Neural-network predictions for known or invented materials (not simulated directly)

Compound  Symmetry  Case  Functional  Remark  Result
TiCa2O4  No. 139  -  ML-HSE06  -  predicted electronic band gap 3.42 eV
ordered Sn0.75Si0.25O2  No. 71  Sn self-interstitial (Sn_i), in the growth that favours it most  ML-r2SCAN with HSE06 band edges  further charges may be stable  midgap formation energy 0.83 eV
ordered In0.75Al0.25S  No. 23  -  ML-r2SCAN+rVV10  -  predicted electronic band gap 0.81 eV
MoSi2(110)/ML MoTe2  -  -  ML-r2SCAN+rVV10 with HSE06 band edges  this method failed a lab check  φBn 0.51 eV
BaZr0.25Ti0.75O3/YScO3 on LaInO3(001)  -  -  an ML model of a dielectric-dependent hybrid + SOC  this method failed a lab check  conduction-band edge of YScO3 above that of BaZr0.25Ti0.75O3 2.85 eV
Au3PdPt5  No. 193  -  ML-r²SCAN  -  predicted electronic band gap 0.00 eV
LaIr5 on AlGaAs2(110)  -  -  ML-r2SCAN with HSE06 band edges  this method failed a lab check  φBn 0.83 eV
ZrPd3  Pm-3m  -  ML-r²SCAN  -  plasma energy 2.68 eV